Surrogate-model predictions

We ran ML-predicted r2SCAN+rVV10 on α-Pt$_2$Si(112)/orthorhombic InI(010) (remark: this method failed a lab check: work of separation) and found that its work per unit area to separate the interface into two free surfaces is 1.1 J m-2.

We ran ML-predicted r2SCAN+rVV10 on P-3m1 Sc2C(01-11) on P42/nmc ZrO2(001) (remark: this method failed a lab check: work of separation) and found that its work per unit area to separate the interface into two free surfaces is 2.13 J m-2.

When fcc Al(100)/hexagonal Ho(10-11) is calculated with ML-predicted r2SCAN+rVV10, the work per unit area to separate the interface into two free surfaces is 2.57 J m-2.

When AuCu3-type TmIn$_3$(100)/anti-Ruddlesden–Popper Ca$_4$Bi$_2$O(001) is calculated with ML-predicted r2SCAN+rVV10 (remark: this method failed a lab check: work of separation), the work per unit area to separate the interface into two free surfaces is 1.18 J m-2.

We ran ML-predicted r2SCAN+rVV10 on hexagonal Hf(0001)/hexagonal ZrNi$_3$(10-11) and found that its work per unit area to separate the interface into two free surfaces is 5.21 J m-2.

We ran ML-predicted r2SCAN+rVV10 on tetragonal BaTiO$_3$(100)/emplectite BiCuS$_2$(001) and found that its work per unit area to separate the interface into two free surfaces is 0.63 J m-2.

We ran ML-predicted r2SCAN+rVV10 on C49 ZrSi$_2$(010)/tetragonal HfH$_2$(112) and found that its work per unit area to separate the interface into two free surfaces is 2.89 J m-2.

We ran ML-predicted r2SCAN+rVV10 on hexagonal NbB$_2$(10-11)/cubic RuAl(100) and found that its work per unit area to separate the interface into two free surfaces is 5.28 J m-2.

When hexagonal Re(10-11)/cubic NaCl(110) is calculated with ML-predicted r2SCAN+rVV10 (remark: this method failed a lab check: work of separation), the work per unit area to separate the interface into two free surfaces is 0.61 J m-2.

We ran ML-predicted r2SCAN+rVV10 on tetragonal InGaSb$_2$(100) [zincblende (110)]/orthorhombic LaFeO$_3$(100) and found that its work per unit area to separate the interface into two free surfaces is 0.79 J m-2.

When a Cd(0001)/LiYF$_4$(112) stack is calculated with ML-predicted r2SCAN+rVV10 (remark: this method failed a lab check: a work of adhesion's change between two substrates), the reversible work per unit area to separate the interface into two free surfaces is 0.32 J m-2.

We ran ML-predicted r2SCAN+rVV10 on bcc Mo(100)/tetragonal Dy$_2$O$_2$Te(101) (remark: this method failed a lab check: work of separation) and found that its work per unit area to separate the interface into two free surfaces is 1.9 J m-2.

We ran ML-predicted r2SCAN+rVV10 on an Au(001)/B-terminated ScB$_2$(0001) stack (remark: this method has passed no lab check, and failed one on pairs that react) and found that its reversible work per unit area to separate the interface into two free surfaces is 3.07 J m-2.

We ran ML-predicted r2SCAN+rVV10 on tetragonal MoO$_2$(001)/rhombohedral SrZrN$_2$(10-14) (remark: this method failed a lab check: work of separation) and found that its work per unit area to separate the interface into two free surfaces is 1.8 J m-2.

When cubic LaTe(100)/tetragonal Ca$_4$As$_2$O(001) is calculated with ML-predicted r2SCAN+rVV10 (remark: this method failed a lab check: work of separation), the work per unit area to separate the interface into two free surfaces is 1.19 J m-2.

When NaCl-type ThGe(100)/bcc Na(110) is calculated with ML-predicted r2SCAN+rVV10, the work per unit area to separate the interface into two free surfaces is 0.83 J m-2.